Estimates for ideal, clean interfaces

We ran estimated r2SCAN+rVV10 on Fm-3m KF(100) on Cc Ga2Se3(010) and found that its work of separation is 0.4 J/m².
We ran estimated r2SCAN+rVV10 on Zr₅Te₄(110)/BiOBr(001) (remark: this method failed a lab check: work of separation) and found that its work of separation is 0.6 J/m².
When Os(0001) on a Ti-ended Ti₅Si₃(0001) substrate is calculated with estimated r2SCAN+rVV10 (remark: this method has passed no lab check, and failed one on pairs that react), the work of separation is 4.4 J/m².
We ran estimated r2SCAN+rVV10 on TiO₂(101) (I4₁/amd)/AlP(111)A and found that its work of separation is 1.2 J/m².
When C2/m NbAs2(10-1) on P63/mmc AuSn(10-11) is calculated with estimated r2SCAN+rVV10, the work of separation is 1.3 J/m².
When BaMgF₄(010)/PbS(110) is calculated with estimated r2SCAN+rVV10, the work of separation is 0.6 J/m².
When Ir(111) on a B-ended W₂B(001) substrate is calculated with estimated r2SCAN+rVV10 (remark: this method has passed no lab check, and failed one on pairs that react), the work of separation is 4.7 J/m².
When TiSi₂(010) (Fddd)/Ta(100) is calculated with estimated r2SCAN+rVV10, the work of separation is 4.2 J/m².
When Pm-3n V3Ge(110) on P4/mmm FePd(101) is calculated with estimated r2SCAN+rVV10, the work of separation is 4 J/m².
When NbGa₃(001)/InN(11-20) is calculated with estimated r2SCAN+rVV10 (remark: this method failed a lab check: work of separation), the work of separation is 2 J/m².
When Ta₂Ni(110)/Ti₈Se₃(001) is calculated with estimated r2SCAN+rVV10, the work of separation is 3.8 J/m².
We ran estimated r2SCAN+rVV10 on MoSi₂(001)/TbN(100) (remark: this method failed a lab check: work of separation) and found that its work of separation is 1.9 J/m².